A machine-learned model estimated all of the following values to approximate the stated functional; they are not calculations or measurements. Some random noise has been added.

For a complex of a Ga substitutional on Zr and a Ge substitutional on Zr (Ga_Zr–Ge_Zr) in HfZrO4 (#7, an ordered alloy), ML-predicted HSE gives the pair binding energy for neutral defects (energy released on pairing) as 0.9 eV.
Our ML-predicted HSE estimate of the binding energy of the complex for neutral pair from neutral constituents (isolated defects minus complex) for a pair made of the N interstitial and the Sc interstitial in monoclinic InGaZnO4 (No. 10, ordered alloy phase) is about 3.03 eV.
If ML-predicted HSE is used for a Si_{N}-Pd_{Ga} pair in wurtzite gallium nitride (#186), the resulting binding energy (positive if they attract) (between neutral defects) is about 3.1 eV.
Note on the F-Co pair (F_N–Co_i) in gallium(III) nitride: binding energy (positive if they attract) (between neutral defects) with ML-predicted HSE is about 1.69 eV.
Within ML-predicted HSE, the binding energy (positive if bound) for neutral defects for the P–vacancy complex (P<sub>N</sub>–V<sub>N</sub>) in wurtzite aluminum nitride (P6<sub>3</sub>mc, no. 186) comes to 1.07 eV.
Entry for the P_Ti-Co_i associate in antiferrodistortive TiSrO3: ML-predicted HSE pairing energy (neutral pair from neutral constituents, energy cost of separating the pair) = 1.1 eV.
The predicted binding energy (positive if they attract) (between neutral defects) for a defect pair of a vacant nitrogen site and the gold interstitial in h-BN, using ML-predicted HSE, is about 5.1 eV.
Based on ML-predicted HSE, the E_bind (neutral defects, isolated defects minus complex) for Cl on S's site next to Ni on Zn's site in zinc-blende ZnS (F-43m) is estimated at 1.2 eV.
The ML-predicted HSE number for the binding energy (positive if they attract) (between neutral defects) of the fluorine–silicon complex (F_O–Si_Sc) in cubic scandium(III) oxide is about 0.63 eV.
When the Sc-Cr pair (Sc_B–Crᵢ) in BN (F4̄3m) is treated with ML-predicted HSE, the association energy for neutral defects (positive means attraction) is about 1.1 eV.
We consider a vacancy left by a missing Mo atom and an extra S atom on the monolayer on neighbouring sites in monolayer MoSe2 (remark: all defects neutral), for which the ML-predicted HSE binding energy is 2.3 eV.
Based on ML-predicted HSE, the E_bind (neutral pair from neutral constituents, positive means attraction) for the V_As–O_i complex in gallium arsenide is estimated at about 3.6 eV.
Here the complex binding energy (sum of the two neutral formation energies minus that of the neutral pair) for monolayer WS2 with an adsorbed Cl atom sitting right next to Ge on the W sublattice is given by ML-predicted HSE as about 1.1 eV.
The ML-predicted HSE functional places the Eb (neutral defects, positive means attraction) for a defect pair of Mn at an interstitial site and an Al-for-Si substitution (Mn_i–Al_Si) in 4H-SiC at 3.1 eV.
When interstitial Fe next to interstitial N in monoclinic HfO2 (P21/c) is treated with ML-predicted HSE, the binding energy (positive if they attract) (between neutral defects) is about 4.50 eV.
